CsYO$_{2}$ (space group P6$_{3}$/mmc, No. 194) was studied in ML-HSEsol, where its ε$_{s}$ equals 16.4.
Within ML-HSEsol, Hg3CdGa2Te2Br6 (space group P-1) is found to have an ε$_{s}$ of 10.3.